Estimates for ideal, clean interfaces

Crystal  Functional  Remark  Interface separation energy [J m⁻²]
HfSe₃(001) on Xe(111)  surrogate r2SCAN+rVV10  -  0.2
TmMg(100) on cubic CdSe(100)  surrogate r2SCAN+rVV10  this method failed a lab check: work of separation  2.5
Pd(110) on Sc₂Te₃(001)  surrogate r2SCAN+rVV10  this method failed a lab check: work of separation  2.1
CeO₂(110) on Cu₂ZnSnSe₄(100)  surrogate r2SCAN+rVV10  -  0.4